crystal & space group & system & functional & work function Φ [eV] \\
\hline
SrMg2 & Fd-3m, #227 & (331)-oriented surface & ML-r2SCAN & 2.92 \\
Pt7InGe2 & I4/mmm, #139 & (118)-oriented surface & ML-r2SCAN & 5.04 \\
V4AsPN2 & P1, #1 & (001)-oriented surface & ML-r2SCAN & 4.75 \\
Ba2LaTa5O15 & P4/mbm, #127 & (101)-oriented surface & ML-r2SCAN & 2.52 \\